Machine-learned estimates follow: all values approximate what the named method would give, and none is a calculation or measurement. Some random noise has been added.

The ML-predicted r2SCAN+rVV10 number for the relaxed work of separation (cost per unit area of detaching the film, with the impurity on the more favourable face) of Cu(111) in contact with ZrN(110) (rock salt structure) across an interface containing Ti impurities at 3.4e14 cm⁻² (remark: this method has passed no lab check, and failed one on pairs that react) is 2.6 J/m2.
When the YC2/Ge(111) heterointerface hosting substitutional As (remark: an idealized interface) is treated with ML-predicted r²SCAN, the bulk-to-interface segregation energy is -1.5 eV.
For Au on Si's site next to Cd on Si's site in zinc-blende SiGe (F-43m, an ordered alloy), the binding energy (positive if they attract) (between neutral defects) expected from ML-predicted HSE is 0.36 eV.
Within the ML-predicted r²SCAN approximation, the interfacial segregation energy for the Pb/SiGe(110) interface with substitutional In on the Si site (remark: an idealized interface) takes the value -0.7 eV.
For a vacant site bordered by two N and one In in substitutional positions in diamond cubic Si (Fd-3m) (remark: all defects neutral), the cumulative binding energy expected from ML-predicted HSE is 6.17 eV.
As for Ga occupying one Si site at the interface of Sc3Si5 (AlB2 type with ordered vacancies) on Si(001) (remark: an idealized interface), the segregation energy (final minus initial energy as the dopant leaves the semiconductor interior for the best interface site) with ML-predicted r²SCAN comes out at -1.2 eV.
What does ML-predicted HSE give for the capture energy (drop in energy on adding one neutral interstitial to the neutral cluster) of diamond-cubic Ge (Fd-3m) containing the Cr interstitial attached to the dopant-decorated vacancy Be4V? about 1.35 eV.
The ML-predicted r²SCAN relaxed interfacial work of separation for Au(111)/O-terminated PtCoO2(0001) (delafossite structure) with 4.2 H atoms per square nanometre between film and substrate (remark: not checked against measurements) is 0.0 J/m2.
The ML-predicted r²SCAN number for the interfacial work of separation (both surfaces relaxed, impurity retained by the one that binds it more strongly) of Ni(001)/BiOCl(001) (matlockite structure) with B impurities at 4.0e14 cm⁻² between film and substrate (remark: not checked against measurements) is about 0.03 J/m2.
